Predictions of a model fitted to DFT (not first-principles results):

Within ML-r2SCAN+rVV10, C₁₂H₁₄Br₄LiF₂Ru₂ (No. 14) is found to have a ∂Eg/∂p of -4 meV/GPa.